ML estimates for known or invented materials (not simulated directly):

* YCuPb (P63mc): ML-r²SCAN Pugh's ductility index (B/G) 1.5
* hexagonal RhPtCuCa (P6̄m2, hexagonal): ML-r²SCAN reflectivity (450 nm) 54 %
* monoclinic Pr₂BC (C2/m, monoclinic): ML-r2SCAN+rVV10 reflectivity (633 nm) 40 %
* tetragonal CoScLiSb (I4/m, tetragonal): ML-r2SCAN shifted to the HSE06 gap birefringence value (Δn) at λ = 589 nm 0.4
* KSrAsS4 (P21/m): ML-r2SCAN+rVV10 shifted to the HSE06 gap birefringence value (Δn) at λ = 589 nm 0.07
* orthorhombic RuTlCu₂O₅ (Cmmm, orthorhombic): ML-r²SCAN highest magnetic moment on any atom 0.9 Bohr magnetons
* ZrMn14Bi8P3 (P-31c): ML-r²SCAN solar absorptance of an opaque sample 44 %
* cubic Dy₁₂Fe₃Si₂Ni (F4̄3m, cubic): ML-r²SCAN Im ε_inter at ħω = 1 eV 37